rhombohedral DyOF, C at the O position by ML-r2SCAN with HSE06 band edges (remark: further charges may be stable; 4f levels left out) -> (0/-) CTL above the VBM 3.48 eV
AgMgCr2O8 (C2/m, No. 12) by ML-r2SCAN+U and PBEsol+U -> low-frequency dielectric constant 11.0